## (Sn,Nb)O_x-inserted amorphous SiO2/HfO2 (inserted cations: 50% Sn, 50% Nb)
ML-r²SCAN results
remark: a learned potential made the glass; this method failed a lab check; the HfO2 is largely crystalline
threshold shift: -0.166 V

## triclinic Eu7MgBi7Te8O45 in P1, #1
ML-r²SCAN results
remark: without LO-TO splitting
top optical phonon: 730 cm-1